Estimated by a model fitted to DFT

| crystal | case | functional | binding energy of the neutral pair [eV] |
|---|---|---|---|
| fluorite CaF2 | nearest-neighbour configuration of one Ge atom in place of a host Ca atom and an extra H atom between lattice sites | estimated HSE06 | 1.51 |